Calculated results with some random noise added

{"formula": "α-Al2O3", "case": "single Ge atom replacing Al immediately neighbouring C on the O sublattice", "xc": "approximate HSE06", "remark": "C_O–Ge_Al(+4) may not be converged; the host may rearrange around C_O–Ge_Al(+4)", "binding energy associated with C_O(+3) + Ge_Al(+1) → C_O–Ge_Al(+4) [eV]": -1.07}
{"formula": "4H-SiC", "sg": "P63mc", "case": "one N atom in place of a host C atom as a nearest neighbour of N at an interstitial site", "xc": "approximate HSE06", "remark": "N_i can rearrange into a lower defect", "binding energy at E_F = the conduction band's bottom [eV]": 1.34}
{"formula": "monoclinic ZrO2", "sg": "P21/c", "case": "La on Zr's site next to La on Zr's site", "xc": "approximate HSE06", "binding energy (positive if they attract) (La_Zr(-1) + La_Zr(-1) → La_Zr–La_Zr(-2)) [eV]": -0.18}
{"formula": "monoclinic HfO2", "case": "aluminum replacing a hafnium atom next to a scandium atom occupying a hafnium site", "xc": "approximate HSE06", "remark": "the host may rearrange around Al_Hf–Sc_Hf(0)", "binding energy of the neutral pair [eV]": 1.42}
{"formula": "wurtzite GaN", "sg": "P63mc", "case": "V_Ga defect with Ca substituting for Ga as its nearest neighbour", "xc": "approximate HSE06", "remark": "the host may rearrange around Ca_Ga–v_Ga(-1); Ca_Ga–v_Ga can rearrange into a lower defect", "binding energy (positive if they attract) (Ca_Ga(-1) + v_Ga(0) → Ca_Ga–v_Ga(-1)) [eV]": 0.87}
{"formula": "diamond-cubic Ge", "sg": "Fd-3m", "case": "Ga at a site normally held by Ge adjacent to the B-on-Ge substitution", "xc": "approximate HSE06", "pair binding energy (B_Ge(-1) + Ga_Ge(-1) → B_Ge–Ga_Ge(-2)) [eV]": -0.02}
{"formula": "silicon", "case": "Au_Si-Mn_i complex", "xc": "approximate HSE06", "energy released by the reaction Au_Si(-1) + Mn_i(0) → Au_Si–Mn_i(-1) [eV]": 1.49}
{"formula": "α-quartz SiO2", "case": "S_O-S_O pair", "xc": "approximate HSE06", "binding energy for E_F pinned at mid-gap [eV]": -0.1}
{"formula": "zinc-blende GaAs", "case": "substitutional As on the Ga site next to Te on the As sublattice", "xc": "approximate HSE06", "binding energy when E_F lies at mid-gap [eV]": 0.12}
{"formula": "c-In2O3", "case": "Ti in place of one In atom beside substitutional Mg on the In sublattice", "xc": "approximate HSE06", "energy released by the reaction Mg_In(0) + Ti_In(+1) → Mg_In–Ti_In(+1) [eV]": 0.36}
{"formula": "InGaZnO4", "sg": "P2/m", "case": "Li substituting for Zn next to one Zn atom in place of a host Ga atom, an ordered alloy", "xc": "approximate HSE06", "binding energy with pair and constituents neutral [eV]": -0.53}
{"formula": "beta-Si3N4", "case": "P at a site normally held by Si immediately neighbouring a single Hf atom replacing Si", "xc": "approximate HSE06", "binding energy with pair and constituents neutral [eV]": 1.2}
{"formula": "β-Ga2O3", "case": "Mg on the Ga sublattice in the first coordination shell of the Sn-on-Ga substitution", "xc": "approximate HSE06", "binding energy (positive if they attract) (Fermi level at the host's own trapped hole's level) [eV]": 0.16}
{"formula": "zinc-blende AlAs", "case": "O occupying one As site next to O on the As sublattice", "xc": "approximate HSE06", "remark": "the host may rearrange around O_As–O_As(0)", "neutral binding energy [eV]": 1.53}